These calculated values have been blurred a little, so none is exact

| crystal | system | functional | remark | migration enthalpy (along [0 1 0]) [eV] |
|---|---|---|---|---|
| Al2O3 | +4 state of diffusing Zr interstitials, θ-phase | approximate r2SCAN | r2SCAN's barrier changed by +0.51 eV from the smaller supercell to the larger, so it may not be converged in the cell's size; In r2SCAN a form with the displaced host atom further from the guest, or the host further rearranged, lies up to 0.3 eV below the lowest compact form | 1.79 |